{"formula": "PdTeS3", "sg": "Pnma", "xc": "ML-HSE06+D3", "estimated band gap [eV]": 1.0}
{"formula": "Ni3OF5", "sg": "P3", "xc": "ML-r2SCAN+U", "mean electron effective mass [electron masses]": 21}